Q: What does ML-r²SCAN+rVV10 give for a bilayer of TiBr2 (remark: this method failed a lab check)?
A: The interlayer separation energy is 0.201 J m-2.